Estimates, from a fitted model

# ML-estimated band gap [electronvolts]; ML-estimated enthalpy of formation [eV/atom]; ML-estimated thermal conductivity k [W/(m K)]; ML-estimated static dielectric constant; ML-estimated Debye temperature [K]
Ga1 Mg2 Na1 S4 is 4.0 -1.42 3.20 8.5 319
Ge1 O4 Sr2 is 5.1 -2.86 2.61 11.2 401
Al2 Ba1 Gd2 O7 is 5.7 -3.62 2.70 18.8 506
MnSi₀.₂Ge₀.₈O₃ is 3.9 -2.18 2.73 10.4 489
K3 La1 Nb2 O8 is 4.7 -2.87 1.41 15.6 320
In0.15Ga0.85S is 2.4 -0.93 3.21 10.8 243
Zn₀.₆Mg₀.₄Ga₂O₄ is 4.7 -2.32 7.8 9.7 560
Al1 Br1 Cu6 O7 is 1.5 -1.20 3.02 9.8 360